At the ML-DFT (r2SCAN) level, a film of Be3In on ZrO2 (remark: a learned potential made the glass) shows a work of adhesion W_ad for rigid separation of 2.6 J m⁻².
At the ML-DFT (r2SCAN) level, a film of crystalline TaV on ZrO2, with 2 O/nm² at the interface (remark: a learned potential made the glass) shows a work of adhesion W_ad for rigid separation of 3.9 J m⁻².
According to ML-DFT (r2SCAN), a film of SbSi3 on HfO2, with 7 O/nm² at the interface (remark: a learned potential made the glass) has a work of adhesion W_ad for rigid separation of 2.8 J m⁻².
According to ML-DFT (r2SCAN), a film of LuRe on ZrO2 (remark: a learned potential made the glass) has a work of adhesion W_ad for rigid separation of 4.0 J m⁻².
At the ML-DFT (r2SCAN) level, a film of crystalline HfPtC2 on HfO2 (remark: a learned potential made the glass) shows a work of adhesion W_ad for rigid separation of 2.1 J m⁻².
At the ML-DFT (r2SCAN) level, a film of ScW on Al2O3 (remark: a learned potential made the glass) shows a work of adhesion W_ad for rigid separation of 3.8 J m⁻².
At the ML-DFT (r2SCAN) level, a film of Be3Zn on HfSiO4 (remark: a learned potential made the glass) shows a work of adhesion W_ad for rigid separation of 1.9 J m⁻².
According to ML-DFT (r2SCAN), a film of PtV on HfSiO4 (remark: a learned potential made the glass) has a work of adhesion W_ad for rigid separation of 1.6 J m⁻².
At the ML-DFT (r2SCAN) level, a film of PdTi on Al2O3, with 2 O/nm² at the interface (remark: a learned potential made the glass) shows a work of adhesion W_ad for rigid separation of 2.7 J m⁻².
At the ML-DFT (r2SCAN) level, a film of CuNi on ZrO2 (remark: a learned potential made the glass) shows a work of adhesion W_ad for rigid separation of 1.5 J m⁻².
At the ML-DFT (r2SCAN) level, a film of Au3Ir on HfO2 (remark: a learned potential made the glass) shows a work of adhesion W_ad for rigid separation of 0.7 J m⁻².
According to ML-DFT (r2SCAN), largely disordered Cd on amorphous ZrO2 (remark: a learned potential made the glass) has a work of adhesion W_ad for rigid separation of 0.5 J m⁻².
At the ML-DFT (r2SCAN) level, a film of Au3Ta on ZrO2 (remark: a learned potential made the glass) shows a work of adhesion W_ad for rigid separation of 1.0 J m⁻².
At the ML-DFT (r2SCAN) level, a film of crystalline Re3MnN4 on Al2O3 (remark: a learned potential made the glass) shows a work of adhesion W_ad for rigid separation of 1.3 J m⁻².
At the ML-DFT (r2SCAN) level, a film of Tc3Ta on HfSiO4, with 2 O/nm² at the interface (remark: a learned potential made the glass) shows a work of adhesion W_ad for rigid separation of 1.7 J m⁻².
According to ML-DFT (r2SCAN), a film of Co3Ti on Al2O3 (remark: a learned potential made the glass) has a work of adhesion W_ad for rigid separation of 2.4 J m⁻².
At the ML-DFT (r2SCAN) level, a film of Ba3Rh on SiO2 (remark: a learned potential made the glass) shows a work of adhesion W_ad for rigid separation of 2.4 J m⁻².
At the ML-DFT (r2SCAN) level, crystalline Tc3Pt on amorphous HfO2 (remark: a learned potential made the glass) shows a work of adhesion W_ad for rigid separation of 2.2 J m⁻².
At the ML-DFT (r2SCAN) level, a film of crystalline Nb3MoC4 on HfSiO4, with 4.5 O/nm² at the interface (remark: a learned potential made the glass) shows a work of adhesion W_ad for rigid separation of 1.6 J m⁻².
According to ML-DFT (r2SCAN), a film of Sb3Pd on HfO2 (remark: a learned potential made the glass) has a work of adhesion W_ad for rigid separation of 0.2 J m⁻².
According to ML-DFT (r2SCAN), a film of TiSn on Al2O3 (remark: a learned potential made the glass) has a work of adhesion W_ad for rigid separation of 0.9 J m⁻².
At the ML-DFT (r2SCAN) level, crystalline ZrC on amorphous HfSiO4 (remark: a learned potential made the glass) shows a work of adhesion W_ad for rigid separation of 1.3 J m⁻².
At the ML-DFT (r2SCAN) level, a film of crystalline FeTaN2 on Al2O3, with 7 O/nm² at the interface (remark: a learned potential made the glass) shows a work of adhesion W_ad for rigid separation of 3.3 J m⁻².
According to ML-DFT (r2SCAN), a film of crystalline Sn3MoC4 on ZrO2, with 4.5 O/nm² at the interface (remark: a learned potential made the glass) has a work of adhesion W_ad for rigid separation of 2.8 J m⁻².
At the ML-DFT (r2SCAN) level, a film of largely disordered Ta3Ca on HfSiO4, with 2 O/nm² at the interface (remark: a learned potential made the glass) shows a work of adhesion W_ad for rigid separation of 2.9 J m⁻².
At the ML-DFT (r2SCAN) level, a film of Os on SiO2 (remark: a learned potential made the glass) shows a work of adhesion W_ad for rigid separation of 0.8 J m⁻².
At the ML-DFT (r2SCAN) level, a film of Tl3Ta on ZrO2 (remark: a learned potential made the glass) shows a work of adhesion W_ad for rigid separation of 0.5 J m⁻².
According to ML-DFT (r2SCAN), a film of Zr3Ag on HfSiO4 (remark: a learned potential made the glass) has a work of adhesion W_ad for rigid separation of 2.0 J m⁻².
At the ML-DFT (r2SCAN) level, a film of crystalline FeC on Al2O3 (remark: a learned potential made the glass) shows a work of adhesion W_ad for rigid separation of 1.1 J m⁻².
At the ML-DFT (r2SCAN) level, a film of BaGa on ZrO2 (remark: a learned potential made the glass) shows a work of adhesion W_ad for rigid separation of 2.4 J m⁻².
According to ML-DFT (r2SCAN), crystalline NbTaC2 on amorphous SiO2 (remark: a learned potential made the glass) has a work of adhesion W_ad for rigid separation of 0.9 J m⁻².
At the ML-DFT (r2SCAN) level, a film of Ti3Ta on ZrO2, with 7 O/nm² at the interface (remark: a learned potential made the glass) shows a work of adhesion W_ad for rigid separation of 3.5 J m⁻².